These calculated values have been blurred a little, so none is exact

## monoclinic ordered Hf₀.₅Zr₀.₅O₂ (Pc), interstitial H atom adjacent to a Ga substitutional on Hf (Hᵢ–Ga_Hf), ordered mixed crystal
approximate HSE06 hybrid DFT results
ε(2-/0) − Ev: 4.58 eV

## ferroelectric orthorhombic HfO₂, Si substitutional on Hf adjacent to a N substitutional on O (SiHf–NO)
approximate HSE06 hybrid DFT results
remark: N_O–Si_Hf(+4) has rearranged away from the named sites
ε(3+/4+) − Ev: 1.84 eV

## rhombohedral LaAlO₃, Al vacancy defect adjacent to a F substitutional on O (VAl–FO)
approximate HSE06 hybrid DFT results
remark: the host may rearrange around F_O–v_Al(+2); the host may rearrange around F_O–v_Al(+1)
ε(+/2+) − Ev: 0.88 eV

## diamond (C), S-vacancy complex (VC–SC)
approximate HSE06 hybrid DFT results
remark: at or just beyond a band edge in HSE06
ε(0/+) − Ev: 0.04 eV

## 4H-SiC, C interstitial adjacent to a C antisite on the Si site (Cᵢ–C_Si)
approximate HSE06 hybrid DFT results
ε(+/2+) − Ev: 1.46 eV

## m-ZrO₂, Y substitutional on Zr adjacent to an Y substitutional on Zr (YZr–YZr)
approximate HSE06 hybrid DFT results
remark: the host may rearrange around Y_Zr–Y_Zr(+2); the host may rearrange around Y_Zr–Y_Zr(+1)
ε(+/2+) − Ev: -0.07 eV

## h-BN (P63/mmc), Mg on B's site next to a vacancy of B
approximate HSE06 hybrid DFT results
remark: Mg_B–v_B(-1) has rearranged away from the named sites; Mg_B–v_B(-2) may not be converged; Mg_B–v_B can rearrange into a lower defect
ε(2-/-) − Ev: 3.18 eV

## α-quartz SiO₂, O interstitial adjacent to an O interstitial (Oᵢ–Oᵢ)
approximate HSE06 hybrid DFT results
ε(2-/-) − Ev: 4.8 eV

## beta-Si₃N₄, Ti substitutional on Si adjacent to a C substitutional on N (TiSi–CN)
approximate HSE06 hybrid DFT results
ε(0/+) − Ev: 1.5 eV

## 3C-GaP, Si substitutional on Ga adjacent to a N substitutional on P (SiGa–NP)
approximate HSE06 hybrid DFT results
ε(-/0) − Ev: 1.69 eV

## alpha-Al2O3 (R-3c), F on O's site next to interstitial H
approximate HSE06 hybrid DFT results
ε(2-/0) − Ev: 7.92 eV

## MgO (Fm-3m), Ga on Mg's site next to Li on Mg's site
approximate HSE06 hybrid DFT results
ε(2-/0) − Ev: 5.74 eV

## tetragonal ZrSiO₄ (I4₁/amd), O vacancy defect adjacent to a F substitutional on O (VO–FO)
approximate HSE06 hybrid DFT results
ε(2-/-) − Ev: 5.98 eV

## zincite (ZnO), interstitial Li atom adjacent to a N substitutional on O (Liᵢ–N_O)
approximate HSE06 hybrid DFT results
ε(0/+) − Ev: 0.27 eV

## diamond cubic Si, interstitial F atom adjacent to an interstitial C atom (Fᵢ–Cᵢ)
approximate HSE06 hybrid DFT results
remark: at or just beyond a band edge in HSE06
ε(0/2+) − Ev: 0.06 eV

## 2H-MoS₂, P substitutional on S adjacent to a F substitutional on S (PS–FS)
approximate HSE06 hybrid DFT results
ε(-/0) − Ev: 1.37 eV

## α-quartz GeO₂, Y substitutional on Ge adjacent to an Al substitutional on Ge (YGe–AlGe)
approximate HSE06 hybrid DFT results
remark: Al_Ge–Y_Ge can rearrange into a lower defect; the host may rearrange around Al_Ge–Y_Ge(+2)
ε(0/2+) − Ev: 0.18 eV

## wurtzite AlN (P6₃mc), Al vacancy defect adjacent to a Be substitutional on Al (VAl–BeAl)
approximate HSE06 hybrid DFT results
remark: Be_Al–v_Al(+2) can rearrange into a lower defect; the host may rearrange around Be_Al–v_Al(+2); Be_Al–v_Al(+1) can rearrange into a lower defect; the host may rearrange around Be_Al–v_Al(+1); Be_Al–v_Al can rearrange into a lower defect
ε(+/2+) − Ev: 0.75 eV

## cuprite Cu₂O, interstitial H atom (Hᵢ)
approximate HSE06 hybrid DFT results
remark: the host may rearrange around H_i(-1)
ε(-/0) − Ev: 1.5 eV

## zinc blende InP, In vacancy defect adjacent to a S substitutional on P (VIn–SP)
approximate HSE06 hybrid DFT results
remark: S_P–v_In can rearrange into a lower defect
ε(2-/-) − Ev: 1.02 eV

## hexagonal La₂O₃, oxygen divacancy (VO–VO)
approximate HSE06 hybrid DFT results
ε(2+/3+) − Ev: 3.92 eV

## tetragonal SrTiO₃, strontium divacancy (VSr–VSr)
approximate HSE06 hybrid DFT results
remark: sensitive to the host's soft mode; the perfect host can distort, which the reference lacks; the host may rearrange around v_Sr–v_Sr(-1); v_Sr–v_Sr(-4) may not be converged
ε(4-/-) − Ev: 0.76 eV

## β-Ga₂O₃ (C2/m), S substitutional on O adjacent to a Fe substitutional on Ga (SO–FeGa)
approximate HSE06 hybrid DFT results
remark: Fe_Ga–S_O(+5) may not be converged; Fe_Ga–S_O(+4) may not be converged; the host may rearrange around Fe_Ga–S_O(+5)
ε(4+/5+) − Ev: 0.44 eV

## rutile SnO2 (P42/mnm), Ta on Sn's site next to a vacancy of O
approximate HSE06 hybrid DFT results
ε(+/3+) − Ev: 2.42 eV